Source of all values: a machine-learned model estimating the named method's output, not calculations or measurements. Some random noise has been added.

For the work of separation (relaxed, with the impurity staying on whichever surface gives the lower energy) of Pd(001) deposited over 1.1e15 atoms/cm² of O on HfO2(210) (polar orthorhombic hafnia structure) (remark: not checked against measurements), ML-r2SCAN yields about 0.51 J/m2.
The ML-r2SCAN+rVV10 result for the relaxed film-substrate work of separation of Rh(111) on Ga2O3(100) (β-gallia structure) with 9.5 Cl atoms per square nanometre between them (remark: this method failed a lab check: a work of adhesion's change between two substrates) is about 0.28 J/m2.
In ML-r2SCAN+rVV10, the work of separation after relaxation associated with In(101) bonded to Al-ended Ta2AlC(0001) (211 MAX structure) with B at 1.30 monolayer coverage in between (remark: this method has passed no lab check, and failed one on pairs that react) is 1.16 J/m2.
When a film of Ru(0001) on matlockite-type BiOCl(001) with C impurities at 7.9e14 cm⁻² at the interface (remark: this method failed a lab check: a work of adhesion's change between two substrates) is treated with ML-r2SCAN+rVV10, the relaxed work of separation (cost per unit area of detaching the film, with the impurity on the more favourable face) is about 0.3 J/m2.
For the Pb(001)-on-ζ-Fe2N-type Mo2C(101) interface carrying C at a coverage of 1.60 ML (remark: this method has passed no lab check, and failed one on pairs that react), the work of adhesion (energy per area to part the interface into relaxed surfaces, leaving the impurity where the energy is lower) at the ML-r2SCAN+rVV10 level of theory is 0.5 J/m2.
Checked the ML-r2SCAN+rVV10 work of separation (relaxed, with the impurity staying on whichever surface gives the lower energy) for Pt(001) on rutile-type RuO2(101) with P at 9.6 atoms per nm² trapped beneath the film (remark: this method has passed no lab check, and failed one on pairs that react) and got 2.6 J/m2.
In the case of Ba(110) bonded to rock salt-type TiC(110) with 5.7 F atoms per square nanometre in between (remark: this method has passed no lab check, and failed one on pairs that react), the work of separation (relaxed separated slabs minus the joined interface, per unit area, with the impurity on its preferred side) from ML-r2SCAN+rVV10 is about 2.2 J/m².
